Machine-learning estimates (not calculations)

| Formula | Space group | Method | Remark | Result |
|---|---|---|---|---|
| BNTa₂(130) surface | Cmcm, orthorhombic | ML-r²SCAN | - | H adsorption energy (r2SCAN) -0.64 eV |
| FeCoTa metallic glass (atomic ratio Fe:Co:Ta = 63:21:16) | - | ML-r²SCAN | a learned potential made the glass | density ρ 10.05 g/cm^3 |
| In₃Mg₁₂Zn | P6₃/mmc, hexagonal | ML-PBEsol | - | bulk modulus B0 43.7 GPa |
| As₄Pt₃(001) surface | C2/m, monoclinic | ML-r²SCAN | - | work function 4.96 eV |
| MoLaP metallic glass (atomic ratio Mo:La:P = 50:42:8) | - | ML-r²SCAN | a learned potential made the glass; the modulus is about 15% above a fully relaxed glass's | elastic modulus 51.3 GPa |
| KNbO₆SrW | Pmmm, orthorhombic | ML-r²SCAN | - | elastic shear modulus 105 GPa |
| Cl₈Li₂NpPb | P-1, triclinic | ML-r²SCAN+rVV10 | - | bulk modulus B0 20.9 GPa |
| GaSi₃Zr₂ | Imm2, orthorhombic | ML-r²SCAN | - | room-temperature resistivity 21.6 μΩ-cm |
| AuP₂Sn | C2/m, monoclinic | ML-r²SCAN | - | bulk modulus B0 83 GPa |
| BaBr₄Zn | P-1, triclinic | ML-r²SCAN+rVV10 | - | static dielectric constant κ 7.6 |
| Cu (111)/single-layer PdS₂ | - | ML-r²SCAN+rVV10 with HSE06 band edges | this method failed a lab check | electron injection barrier 0.58 eV |
| CoAg3 | Amm2 | ML-r²SCAN | - | bulk modulus B0 113 GPa |